BiGaO$_3$(101) surface in Pm, monoclinic by ML-r2SCAN+rVV10 -> ionization potential (IP) 6.1 eV